Q: What does ML-DFT-r2SCAN give for Sr2Ni3CuGa4 in P-4m2?
A: The A^U is 1.61.

Q: What does ML-r²SCAN with spin–orbit coupling give for Fr2KTlCl6 in Pc?
A: The valence-band spin-splitting coefficient α is 0.0806 eV Å.